Estimates for ideal, clean interfaces

Mo₂C (101)/Ce (001) interface by ML-r2SCAN+rVV10 (remark: this method has passed no lab check, and failed one on pairs that react) -> interfacial cleavage energy 3.97 J m-2
IrO₂ (110) grown on YGe₃ (010) by ML-r2SCAN+rVV10 -> work of separation (WoS) 3.79 J m-2